{"formula": "InSb3O6", "sg": "Cc", "case": "(021) surface", "xc": "ML-r2SCAN", "E_vac − E_VBM [eV]": 5.77}
{"formula": "AlGa5Si2AsP3", "sg": "R3m", "case": "(10-17) surface", "xc": "an ML model of the study of adsorption in HSE06+D4 (starting from r²SCAN+rVV10's structures)", "E_ads(H) from HSE06+D4 [eV]": -0.32}
{"formula": "P-4m2 CdZnTe2(112) [zincblende (110)] on P42/mnm TiO2(100)", "xc": "ML-r²SCAN+rVV10 with HSE06 band edges", "band offset VBM(film) − VBM(substrate) [eV]": 2.76}
{"formula": "I-42d CuAlSe2 (103)/Pa-3 RuTe2 (110), lattice match 3", "xc": "ML-r²SCAN+rVV10", "remark": "this method failed a lab check", "ideal work of separation (W_sep) [J m⁻²]": 1.00}